A fitted model's guesses for real and hypothetical materials:

ML-r²SCAN+rVV10 run on monoclinic I2 O3 Pu1 (space group C2/m, no. 12) finished: estimated band gap Eg = 0.00 eV
ML-HSE06 + SOC run on InAlAs (50% In)/InAlAs (56.25% In), (001) orientation, at the in-plane lattice constant of InP (remark: this method failed a lab check) finished: conduction band offset of In0.5625Al0.4375As with respect to In0.5Al0.5As = -0.09 eV
ML-DFT (r2SCAN) run on tetragonal Cu1 Ge1 Sb1 Zr1 (100) surface (space group P4/nmm, no. 129) finished: work function φ = 4.44 eV
ML-r²SCAN with HSE06 band edges run on triclinic Hf2 O18 Sn3 Zr4 (space group P-1, no. 2), interstitial Hf, in the growth environment that most promotes this defect (remark: further charges may be stable) finished: formation energy (EF = Eg/2) = 2.30 eV
an ML model of a dielectric-dependent hybrid + SOC run on LaScO3/BiAl0.25Sc0.75O3 on LaScO3(001) (remark: this method failed a lab check) finished: valence band offset of LaScO3 with respect to BiAl0.25Sc0.75O3 = -0.89 eV
ML-r²SCAN+rVV10 run on glassy Zn–Mg–Ga–Ge–O (27.4 at.% Zn, 11.3 at.% Mg, 5.7 at.% Ga, 2.8 at.% Ge and 52.8 at.% O) (remark: a learned potential made the glass) finished: formation energy = -1.93 eV/atom
ML-hybrid DFT (HSE06) run on monoclinic K2(HCO3)F·H2O (space group P2_1/m, no. 11) finished: estimated band gap Eg = 6.90 eV
ML-r²SCAN+U+rVV10 run on La2NiGeO6 (space group C2/m) finished: modulus of rigidity = 71 GPa